## InLa2Tl (space group P4/mmm), (001) surface
ML-r²SCAN results
surface formation energy: 0.98 J/m2

## NbS2/ML GaSe contact
ML-r2SCAN+rVV10 with HSE06 band edges results
remark: this method failed a lab check
n-type Schottky barrier: 2.46 eV

## BaCeO3 (space group Imma), (013) surface
ML-r2SCAN+U+rVV10 results
surface formation energy: 1.14 J/m2

## K0.5Ag0.5Ta0.5Nb0.5O3/PbHf0.25Ge0.75O3 on KTaO3(001)
an ML model of a dielectric-dependent hybrid + SOC results
remark: this method failed a lab check
valence band offset ΔE_v (positive if lower in PbHf0.25Ge0.75O3): -0.53 eV

## CaGa6Y2 (space group P6/mmm), (30-32) surface
ML-r²SCAN results
electron work function: 3.89 eV

## Cl4Rb2Se (space group P4/mmm)
ML-r²SCAN results
ε_s: 5.55

## Cu2ZnSiO4 (space group I-42m), Cu vacancy
ML-DD-RSH-CAM results
remark: further charges may be stable
transition level ε(0/-) measured from the VBM: 1.14 eV

## Ag2Co4GaS12 (space group F-43m)
ML-HSE results
estimated band gap: 0.00 eV

## Ti (space group Fm-3m), dilute Sn solute
ML-r²SCAN results
enthalpy of solution from the pure element: -1.28 eV

## AgMg(110) on AlF3(01−12) (rhombohedral trifluoride structure)
ML-r2SCAN+rVV10 results
remark: this method failed a lab check
work of separation (WoS): 0.69 J/m2

## LiO2 (space group P42/mnm)
ML-r²SCAN results
estimated band gap: 0.05 eV

## monolayer HfSe2 on Ta2Se
ML-r2SCAN+rVV10 with HSE06 band edges results
remark: this method failed a lab check
n-type Schottky barrier: 0.18 eV